Output of a DFT surrogate for known or invented materials:

With ML-r2SCAN+rVV10 and r2SCAN, we obtain for AcSbSe3 (space group P21/m) a hole polaron binding of 26.7 meV.
Calculations on orthorhombic YbVZn4 (space group Ama2) with ML-r2SCAN yield a magnetisation of 0.009 T.
With ML-r2SCAN, we obtain for orthorhombic Ca3Au2As3 (space group Cmcm) an interband ε2 (5 eV) of 7.09.
With ML-r2SCAN+rVV10, we obtain for orthorhombic Sr3La6Er3Sc2Ag3Se21 (space group Cmcm) a mean sound speed of 2.36 km/s.
Calculations on tetragonal Ti2VCo (space group P4/mmm) with ML-r2SCAN yield a daylight through a 10 nm film of 21.1 %.
With ML-r2SCAN, we obtain for orthorhombic Sr6Ga3SiC2N10 (space group P21212) (T = 300 K) a frequency below which heat is carried (90%) of 154 cm-1.
Calculations on monoclinic AgZn2InS4 (space group Cm) with ML-r2SCAN yield a Poisson ratio of 0.347.
Calculations on rhombohedral Rb2Cu6SbAu3F24 (space group R-3m) with ML-r2SCAN yield a states at Fermi level with spin-orbit coupling of 0.248 per eV per atom.